ML-r2SCAN+rVV10 with HSE06 band edges gives monolayer ZrSe2 on Os(10-10) (remark: this method failed a lab check) an Ec − EF at the interface of 0.43 eV.
ML-r2SCAN predicts that a neutral Zn vacancy in SmZnIn (P6_3mc, No. 186) (Zn-rich limit) has a ΔEf of 1.60 eV.
ML-r2SCAN gives Pd4CuZnBi (Pmm2, No. 25) a rigidity modulus of 34.4 GPa.
ML-r2SCAN+rVV10 predicts that Mg12Sc2Si3Se20S (P-1, No. 2) has a conduction-band effective mass of 1.40 m0.
ML-HSE06 + spin-orbit coupling predicts that AlAs0.9375P0.0625/In0.125Al0.125Ga0.75As0.8125Sb0.1875 on Si0.25Ge0.75(001) (remark: this method failed a lab check) has a conduction-band offset (second layer minus the first layer) of 0.00 eV.
ML-r2SCAN with HSE06 band edges gives ZrGa2 on GaN(0001) (remark: this method failed a lab check) an Ec − EF at the interface of 0.68 eV.
ML-r2SCAN predicts that La8FeCo2(001) surface (C2/m, No. 12) has a specific surface energy of 0.63 J m⁻².
ML-r2SCAN gives Sr2ZrMnO6 (R3, No. 146) a K0 of 164 GPa.
ML-r2SCAN+rVV10 gives ZnV2O6 (10-1) (C2/m) on a CdSe (10-10) (P6_3mc) substrate, coincidence cell 2 (remark: this method failed a lab check) a W_sep of 0.37 J m⁻².
ML-r2SCAN+rVV10 with HSE06 band edges predicts that the 6H SiC (0001)B/ScN (100) (Fm-3m) heterojunction has a valence-band offset (film minus the substrate) of -0.47 eV.
ML-r2SCAN gives SrCuAlSe3 (P2_1/m, No. 11) a valence-band hole effective mass of 0.82 m0.
ML-HSE06 gives a Mn substitutional on Al in AgCdAlTeSe2 (C222_1, No. 20) (remark: further charges may be stable) a (+1/0) CTL above the VBM of 0.01 eV.
ML-r2SCAN+rVV10 with HSE06 band edges gives an In substitutional on Sn in Al4SnSe7 (Pc, No. 7) (remark: further charges may be stable) a (+1/0) CTL above the VBM of 1.04 eV.
ML-r2SCAN predicts that MoPd2Ge3 (Pmc2_1, No. 26) has a K0 of 153 GPa.
ML-r2SCAN+rVV10 gives amorphous Sb49Y17Ge29Se5 (remark: a learned potential made the glass) an energy of formation from the elements of -0.23 eV per atom.
ML-r2SCAN+rVV10 gives Cs2BeSiO4 (I-42m, No. 121) a predicted energy gap of 4.93 eV.